Estimates, from a fitted model

# ML-estimated band gap [eV]; ML-estimated thermal conductivity [W/(m K)]; ML-estimated formation enthalpy [eV per atom]; ML-estimated modulus of rigidity [GPa]; ML-estimated Young's modulus [GPa]
AgCd0.6Hg0.4AsS3 (space group C2/c), 1.97 0.396 -0.28 15 39
K6TaNb3S25, 1.95 1.03 -0.9 11 28
Sn₀.₄₃Ca₀.₅₇Se, 1.21 1.02 -1.4 25 63
CdClBr, 5.03 1.28 -1.2 11 27
ZnTe0.95Se0.05, 2.21 7.6 -0.62 24 62
HfSeO, 2.48 4.17 -2.7 56 140
Ga₁.₆₅K₀.₄Se₂.₆, 2.64 1.11 -0.9 16 43
Ag₂CdSiTe₄, 1.43 0.57 -0.21 15 39